Neural-network predictions for known or invented materials (not first-principles results):

We ran ML-r²SCAN on Mn₂CoAu in P4/mmm and found that its plasma frequency is 4.48 eV.